Machine-learning estimates, not calculations

bulk hexagonal BN, N_B-Sc_B pair
functional: estimated HSE06
binding energy (attraction positive) for N_B(+2) + Sc_B(0) → N_B–Sc_B(+2): 1.31 eV

β-Ga2O3, complex of substitutional Ba on the Ga sublattice and Si substituting for Ga
functional: ML-estimated HSE06
binding energy (positive if they attract) (Fermi level at the host's own trapped hole's level): 0.17 eV

cubic BAs, Se_As-K_i pair
functional: ML-predicted HSE06
equilibrium binding energy at mid-gap: -0.48 eV

zinc-blende GaAs in F-43m, one Sn atom in place of a host Ga atom immediately neighbouring the As_Ga substitutional defect
functional: surrogate HSE06
binding energy of the pair in charge state +2: -0.25 eV